Crystal & Space group & Theory & Volume-normalised absorption cross-section of a small spherical particle in water over 400–700 nm [μm²/μm³] \\
\hline
Sr3Ga9Ag36Au8 & P31m & ML-r2SCAN meta-GGA & 24 \\